{"compound": "Cs6UGeF16", "space_group": "P-1", "system": "at 300 K", "method": "ML-r2SCAN+U", "isotopically pure lattice thermal conductivity [W/(m K)]": 0.42}
{"compound": "Na4SiO4 (tetrasodium orthosilicate)", "space_group": "P4_2/n", "system": "at 300 K", "method": "ML-r2SCAN meta-GGA", "isotopically pure lattice thermal conductivity [W/(m K)]": 2.74}
{"compound": "AuSbO4", "space_group": "P2_1/m", "system": "at 300 K", "method": "ML-r2SCAN meta-GGA", "isotopically pure lattice thermal conductivity [W/(m K)]": 18.5}
{"compound": "Cs3PO4 (caesium phosphate)", "space_group": "P2_13", "system": "at 300 K", "method": "ML-r2SCAN meta-GGA", "isotopically pure lattice thermal conductivity [W/(m K)]": 0.53}
{"compound": "AsP3Ir3RuSe4", "space_group": "P-1", "method": "ML-r2SCAN meta-GGA", "mean lattice thermal conductivity with one isotope of each element at 300 K by the Boltzmann equation in r2SCAN [W/(m K)]": 20.0}
{"compound": "NaCu15Mo8O32", "space_group": "C2", "system": "at 300 K", "method": "ML-r2SCAN meta-GGA", "isotopically pure lattice thermal conductivity [W/(m K)]": 0.94}
{"compound": "Sr2NdAlO5", "space_group": "P21", "system": "at 300 K", "method": "ML-r2SCAN meta-GGA", "isotopically pure lattice thermal conductivity [W/(m K)]": 1.36}
{"compound": "Y12Bi3PO28", "space_group": "C2/m", "method": "ML-r2SCAN meta-GGA", "mean lattice thermal conductivity with one isotope of each element at 300 K by the Boltzmann equation in r2SCAN [W/(m K)]": 4.3}
{"compound": "Cs3RbPb2As2", "space_group": "C2", "system": "temperature: 300", "method": "ML-r2SCAN+rVV10", "mean lattice thermal conductivity with one isotope of each element at 300 K by the Boltzmann equation in r2SCAN [W/(m K)]": 0.245}
{"compound": "ZnGaSe2", "space_group": "Pm", "system": "at 300 K", "method": "ML-r2SCAN meta-GGA", "isotopically pure lattice thermal conductivity [W/(m K)]": 9.6}
{"compound": "SnSi", "space_group": "F-43m", "system": "temperature: 300", "method": "ML-r2SCAN+rVV10", "mean lattice thermal conductivity with one isotope of each element at 300 K by the Boltzmann equation in r2SCAN [W/(m K)]": 105}
{"compound": "Nb2Co2InSb", "space_group": "I-42d", "system": "at 300 K", "method": "ML-r2SCAN meta-GGA", "isotopically pure lattice thermal conductivity [W/(m K)]": 17.0}
{"compound": "Ca19V5Co2N21", "space_group": "R3", "system": "temperature: 300", "method": "ML-r2SCAN meta-GGA", "mean lattice thermal conductivity with one isotope of each element at 300 K by the Boltzmann equation in r2SCAN [W/(m K)]": 2.84}
{"compound": "W6PCl17", "space_group": "C2", "system": "at 300 K", "method": "ML-r2SCAN+U+rVV10", "isotopically pure lattice thermal conductivity [W/(m K)]": 0.77}
{"compound": "CoRh6AlO12", "space_group": "R-3", "system": "temperature: 300", "method": "ML-r2SCAN meta-GGA", "mean lattice thermal conductivity with one isotope of each element at 300 K by the Boltzmann equation in r2SCAN [W/(m K)]": 44}
{"compound": "TbHfBeSnClO6", "space_group": "P-1", "system": "at 300 K", "method": "ML-r2SCAN meta-GGA", "isotopically pure lattice thermal conductivity [W/(m K)]": 3.9}
{"compound": "Bi3Ga5O12", "space_group": "Ia-3d", "system": "at 300 K", "method": "ML-r2SCAN meta-GGA", "isotopically pure lattice thermal conductivity [W/(m K)]": 1.64}
{"compound": "Ti(SbO4)F", "space_group": "C2/m", "system": "at 300 K", "method": "ML-r2SCAN+U", "isotopically pure lattice thermal conductivity [W/(m K)]": 5.6}
{"compound": "Y3In3HfSe8", "space_group": "R-3m", "system": "at 300 K", "method": "ML-r2SCAN+rVV10", "isotopically pure lattice thermal conductivity [W/(m K)]": 0.85}
{"compound": "Sn2MgSO6", "space_group": "Fm-3m", "system": "at 300 K", "method": "ML-r2SCAN meta-GGA", "isotopically pure lattice thermal conductivity [W/(m K)]": 1.71}
{"compound": "KBS2 (potassium metathioborate)", "space_group": "Pnma", "system": "at 300 K", "method": "ML-r2SCAN meta-GGA", "isotopically pure lattice thermal conductivity [W/(m K)]": 0.70}
{"compound": "HfZr2TiO8", "space_group": "P2_1", "system": "at 300 K", "method": "ML-r2SCAN meta-GGA", "isotopically pure lattice thermal conductivity [W/(m K)]": 4.2}
{"compound": "B6AsP5", "space_group": "P3m1", "system": "at 300 K", "method": "ML-r2SCAN meta-GGA", "isotopically pure lattice thermal conductivity [W/(m K)]": 268}
{"compound": "Sr12CaZnInSb11", "space_group": "P-1", "system": "at 300 K", "method": "ML-r2SCAN+rVV10", "isotopically pure lattice thermal conductivity [W/(m K)]": 1.05}
{"compound": "YAl3Ga4Sn2O16", "space_group": "Cm", "method": "ML-r2SCAN meta-GGA", "mean lattice thermal conductivity with one isotope of each element at 300 K by the Boltzmann equation in r2SCAN [W/(m K)]": 8.6}
{"compound": "Mg6Sn2Si", "space_group": "Immm", "system": "at 300 K", "method": "ML-r2SCAN meta-GGA", "isotopically pure lattice thermal conductivity [W/(m K)]": 5.4}
{"compound": "Cs2Na2HfO4", "space_group": "Cmce", "method": "ML-r2SCAN meta-GGA", "mean lattice thermal conductivity with one isotope of each element at 300 K by the Boltzmann equation in r2SCAN [W/(m K)]": 1.11}
{"compound": "Ra3P6O6N8", "space_group": "P-3", "system": "at 300 K", "method": "ML-r2SCAN meta-GGA", "isotopically pure lattice thermal conductivity [W/(m K)]": 4.2}
{"compound": "BSb (boron antimonide)", "space_group": "P6_3mc", "method": "ML-r2SCAN+rVV10", "mean lattice thermal conductivity with one isotope of each element at 300 K by the Boltzmann equation in r2SCAN [W/(m K)]": 224}
{"compound": "RaLaScZnTe5", "space_group": "I4/mcm", "method": "ML-r2SCAN meta-GGA", "mean lattice thermal conductivity with one isotope of each element at 300 K by the Boltzmann equation in r2SCAN [W/(m K)]": 0.72}
{"compound": "BaSrCaIn6O12", "space_group": "P-6", "method": "ML-r2SCAN meta-GGA", "mean lattice thermal conductivity with one isotope of each element at 300 K by the Boltzmann equation in r2SCAN [W/(m K)]": 4.6}
{"compound": "K10Ge3Sb4P2", "space_group": "P-1", "system": "at 300 K", "method": "ML-r2SCAN+rVV10", "isotopically pure lattice thermal conductivity [W/(m K)]": 0.47}